Approximate values from a learned model for real and hypothetical materials

GaCaSb$_{2}$ (#166) by ML-r2SCAN → G 15.2 GPa
MoNi6Al (P4/mmm) by ML-r2SCAN → G 103 GPa
Mn2Co4GaSn (P4/mmm) by ML-r2SCAN → G 97 GPa
LaFe6Si4 (P4212) by ML-r2SCAN → G 73 GPa